Values estimated by a neural network for materials that may not exist (not first-principles results).

ML-HSE run on Ca9(O2)(OH)16 [C2/m, no. 12] finished: electronic permittivity = 2.61
ML-r²SCAN run on SnO(SeO4) [C2/c] finished: electronic permittivity by r2SCAN = 3.21
ML-r²SCAN run on LiGe2N3 [Cmc2_1, no. 36] finished: electronic permittivity by r2SCAN = 4.73
ML-r²SCAN run on CsKN6O16 [P2/m, no. 10] finished: electronic permittivity = 2.26
ML-r²SCAN run on Cs4CuAu3Ge4S16 [Pnnm] finished: electronic permittivity = 4.87
ML-r2SCAN+U and HSE06 run on BiMgO(AsO4) [P-1, no. 2] finished: electronic permittivity = 3.61
ML-HSE run on Ca2InGaTe5 [Cmc2_1, no. 36] finished: electronic permittivity = 8.7
ML-r2SCAN and r2SCAN+rVV10 run on SrAl4Se7 [Pc, no. 7] finished: electronic permittivity = 5.16
ML-r²SCAN run on K2CdBr4 [Fmmm, no. 69] finished: electronic permittivity by r2SCAN = 2.80
ML-HSE run on NaNd(SeO4)2 [R3m, no. 160] finished: electronic permittivity = 2.65
ML-HSE run on CaCdAs6O11 [Cmce, no. 64] finished: electronic permittivity = 3.55
ML-HSE run on Ho4TeSeO4 [P2/c, no. 13] finished: electronic permittivity = 5.47
ML-r²SCAN run on Ni3ScO6 [C2, no. 5] finished: electronic permittivity by r2SCAN = 8.5
ML-HSE run on SrAlBr5 [C2/c] finished: electronic permittivity = 2.89
ML-r²SCAN run on SnBrCl [Pnma, no. 62] finished: electronic permittivity = 5.15
ML-r²SCAN run on Cd3In4Ga3Ag3S12 [I-42d, no. 122] finished: electronic permittivity by r2SCAN = 6.91
ML-r2SCAN+U and HSE06 run on Zn2CrV3O8 [R-3, no. 148] finished: electronic permittivity = 4.54
ML-HSE run on Ba4SbPO [I4mm, no. 107] finished: electronic permittivity = 7.23
ML-r²SCAN run on disodium tetrachloromercurate [Fd-3m, no. 227] finished: electronic permittivity by r2SCAN = 2.85
ML-r2SCAN+U and HSE06 run on CrFe(BO3)2 [P-1, no. 2] finished: electronic permittivity = 4.19
ML-HSE run on Zn2PtO3 [Immm, no. 71] finished: electronic permittivity = 5.44
ML-r²SCAN run on C7H10N2O [Pca2_1, no. 29] finished: electronic permittivity by r2SCAN = 2.66
ML-r²SCAN run on Ca3SnSi2O9 [P2_1/c, no. 14] finished: electronic permittivity = 3.01
ML-r²SCAN run on Bi2SO6 [P2_1/c, no. 14] finished: electronic permittivity = 4.13
ML-HSE run on Sr2SnO3 [Immm] finished: electronic permittivity = 4.96
ML-GGA-PBEsol run on BIT [R-3, no. 148] finished: electronic permittivity = 8.1
ML-HSE run on RbTl2VSe4 [I-42m, no. 121] finished: electronic permittivity = 6.65
ML-HSE run on NaMn2InSe4 [I-42m, no. 121] finished: electronic permittivity = 5.10
ML-r²SCAN run on TlBiIn2Br6 [Pna2_1, no. 33] finished: electronic permittivity by r2SCAN = 5.12
ML-r²SCAN run on N2S3O5 [P21/c] finished: electronic permittivity by r2SCAN = 2.87
ML-HSE run on LiAc3F10 [Fm-3m, no. 225] finished: electronic permittivity = 2.35
ML-r2SCANh run on BaTbGdO4 [P-1] finished: electronic permittivity = 3.86